MnHSe (P-6m2); ML-DFT (r2SCAN); V/N 14.4 Å³ per atom
Pd$_{9}$Pt$_{3}$Rh$_{2}$Ta$_{4}$Zn$_{2}$ (P4mm); ML-DFT (r2SCAN); shear sound velocity 2.43 km s⁻¹
Ag$_{10}$InSc$_{2}$Y$_{7}$ (P4/mmm); ML-DFT (r2SCAN); Im ε$_{inter}$ at ħω = 1.5 eV 9.9
Cr$_{3}$Cu$_{3}$Hf$_{6}$PuTl$_{7}$ (Pm-3m); ML-DFT (r2SCAN); magnetisation μ$_{0M}$ 0.054 T
LiSc$_{5}$Se$_{8}$ (F-43m); ML-DFT (r2SCAN); electron Fröhlich coupling constant 1.35
ScZrAs (P3m1); ML-DFT (r2SCAN); volume-normalized absorption cross section of a small nanosphere in water (400–700 nm) 14.7 μm²/μm³
Ti2AsMo2 (R-3m); ML-DFT (r2SCAN); elastic tensor component C$_{33}$ 282 GPa
CuGe$_{2}$Pd$_{2}$Rh (Pmc2$_{1}$); ML-DFT (r2SCAN); ρλ along the worst axis 28.5 ×10⁻¹⁶ Ω m²
Dy$_{2}$S$_{4}$Zn (Pnma), Zr$_{\mathrm{Dy}}$; ML-r2SCAN with HSE06 band edges (remark: further charges may be stable; 4f levels left out); (0/-) thermodynamic transition level below the conduction band edge 0.18 eV
Cr$_{2}$GeO$_{4}$ (I4$_{1}$/amd); ML-r2SCAN+U; arithmetic mean of the phonon frequencies 369 1/cm
dirubidium tungstate (C2/m); ML-DFT (r2SCAN); specific heat at constant volume at 298 K 0.341 J/g·K
P$_{4}$Ru$_{5}$Ti$_{3}$ (Pm); ML-DFT (r2SCAN); visible light transmittance of a 10 nm film 15.1 %